This document contains no calculations or measurements, only machine-learned estimates of what each named method would give. Some random noise has been added.

Checked the ML-predicted DFT-HSE06 E_bind (neutral defects, > 0 is attractive) for the niobium-titanium pair (Nb_Zn–Tiᵢ) in zinc blende ZnSe (F-43m, No. 216) and got about 2.0 eV.
The ML-predicted DFT-r2SCAN number for the work of adhesion (energy per area to part the interface into relaxed surfaces, leaving the impurity where the energy is lower) of an interface holding 3.2 atoms/nm² of C between Al(001) and TiSi2(001) (C49 structure) (remark: not checked against measurements) is about 2.0 J m⁻².
The stepwise interstitial binding energy that ML-predicted DFT-HSE06 assigns to the defect in elemental silicon (Si) made by adding the B_i defect to a cluster of three C substituted next to a vacancy (remark: all defects neutral) is 4.0 eV.
When the Pd interstitial placed at the Sc-on-SiGe(100) interface (remark: an idealized interface) is treated with ML-predicted DFT-r2SCAN, the segregation energy (energy change on moving the dopant from inside the semiconductor to its most stable interface site) is about -1.09 eV.
The ML-predicted DFT-HSE06 functional places the interstitial-to-cluster binding energy for a single Cu interstitial trapped by a dopant-vacancy complex of composition Ga2V in diamond-cubic germanium (remark: all defects neutral) at 3.0 eV.
The predicted pair binding energy (positive if bound) for neutral defects for a complex of lanthanum incorporated on the aluminum sublattice and interstitial titanium in corundum (Al2O3), using ML-predicted DFT-HSE06, is 0.83 eV.
For a substitutional Bi atom at the interface of PdSi on Ge(111) (remark: an idealized interface), ML-predicted DFT-r2SCAN gives the best-site segregation energy (interface minus semiconductor interior) as about -1.2 eV.
